compound & space group & case & theory & remark & result \\
\hline
Cu$_{4}$Si & Imma, #74 & - & ML-DFT (r2SCAN) & - & plasma frequency 6.20 eV \\
Ga$_{13}$SnGe$_{3}$Bi$_{2}$Te$_{15}$ & P6/mmm, #191 & - & ML-r2SCAN+rVV10 & - & formation energy -0.26 eV/atom \\
CdAlPSe & R3m & (11-20) surface & ML-DFT (r2SCAN) & - & ionization potential 5.94 eV \\
TeSc$_{2}$S$_{4}$ & Fd$\bar{3}$m, #227 & S hopping between interstitial positions, path: the easiest & ML-r2SCAN on a learned potential's paths & - & migration barrier 0.51 eV \\
cadmium chromate & Cmcm, #63 & O-site vacancy & ML-hybrid DFT (HSE06) & further charges may be stable & transition level above valence band (+1/0) 2.57 eV \\
BL SnI$_{4}$O$_{12}$ & - & - & ML-r2SCAN+rVV10 & this method failed a lab check & work of separation 0.732 J/m² \\
amorphous Si92Al8 oxynitride with 77% N & - & - & ML-DFT (r2SCAN) & a learned potential made the glass & static dielectric constant 7.8 \\
Hf3Ge2 on AlP(001) & - & - & ML-r2SCAN with HSE06 band edges & this method failed a lab check & electron barrier 0.52 eV \\